Predictions of a model fitted to DFT (not simulated directly)

Compound	Space group	Functional	Reflectivity at 450 nm [%]
Zn3Nb5Ti4Sr	#123	ML-r²SCAN	54
Au6Ga2Nb2Hf2La	#217	ML-r²SCAN	49
CrIr5Mo2	#38	ML-r²SCAN	63
Zn2Ga2SnB	F-43m	ML-r²SCAN	74
RhBa3	#63	ML-r²SCAN+rVV10	48
Mg6La3Sr3GeSb2	#143	ML-r²SCAN	47
Y5C4	#166	ML-r²SCAN	31
InHf8	#139	ML-r²SCAN	50
Li6HfZn	#217	ML-r²SCAN	68
MgAuCa	#194	ML-r²SCAN	70
In2IrMg8	#71	ML-r²SCAN	69
Bi3ZnPd12	#123	ML-r²SCAN	65
Ni8AuB5	C2/m	ML-r²SCAN	47
Bi5Ca2Zn4	#10	ML-r²SCAN+rVV10	59
Pd4Ni6Ga2Mg3Y30	#156	ML-r²SCAN	51
SrHfScFe2	I-4m2	ML-r²SCAN	49